ML-r2SCAN+rVV10 predicts that SnSb [P-3m1] has an elastic constant (C13) of 17 GPa.

ML-r2SCAN predicts that Ru2PtGa3 [P4/mmm] has an elastic constant (C13) of 160 GPa.

ML-r2SCAN predicts that orthorhombic In$_{3}$Y$_{7}$ [Immm] has an elastic constant (C13) of 32 GPa.

ML-r2SCAN gives rhombohedral BrNSr$_{2}$ [R$\bar{3}$m] an elastic constant (C13) of 29 GPa.